According to ML-r²SCAN, the interchange of one V atom and one Ir atom in trigonal V₄Ir₂CN [P-3m1] (charge: 0) has a total energy change on exchanging the positions of two nearby atoms of 1.68 eV.